ML-r²SCAN predicts that Ti2Nb11N15 (I213, No. 199) has a predicted band-gap energy of 0.00 eV.